Approximate values: calculated results with some random noise added.

Checked the approximate r2SCAN+rVV10 with HSE06 band edges E<sub>v</sub>(bottom layer) - E<sub>v</sub>(top layer) for MoSTe on HfSe2 (remark: unreliable, as it has next to no gap; this method failed a lab check: barrier for holes) and got -0.97 eV.
The table lists the approximate r2SCAN+rVV10 with HSE06 band edges p-type SBH for body-centered tetragonal In(101) on orthorhombic AgCu<sub>2</sub>PS<sub>4</sub>(010) (remark: this method failed a lab check: a barrier's change between two metals on one substrate) as 1.57 eV.
System: a Mg–Sc defect pair (Mg<sub>Hf</sub>–Sc<sub>Hf</sub>) in monoclinic HfZrO<sub>4</sub> (Pc, an ordered alloy) (remark: the host may rearrange around Mg_Hf–Sc_Hf(+1); the host may rearrange around Mg_Hf–Sc_Hf(0)); functional: approximate DFT-r2SCAN; (0/+) defect level above the top of the valence band: about 0.34 eV.
If approximate DFT-HSE06 is used for an Al–Se defect pair (Al<sub>Si</sub>–Se<sub>Si</sub>) in diamond cubic Si, the resulting complex binding energy (energy cost of separating the pair) for neutral pair from neutral constituents is about 1.75 eV.
Within approximate r2SCAN with HSE06 band edges, the p-type SBH for ErGa<sub>2</sub>/SiGe(100) (remark: this method failed its lab check; 4f levels left out) comes to about 0.57 eV.
The approximate DFT-r2SCAN prediction for the substitutional impurity energy on the phosphorus site in the second atomic plane of InP, referenced to the principal interface site of S substituting for As or P at the In<sub>0.5</sub>Al<sub>0.5</sub>As/InP(001) interface (1.43×10¹⁴ per cm²) is 0.01 eV.
For a crystalline VN electrode on a-Al<sub>2</sub>O<sub>3</sub> (remark: a learned potential made the glass), we find the approximate DFT-r2SCAN work of separation with slabs frozen at the interface geometry to be about 1.41 J m⁻².
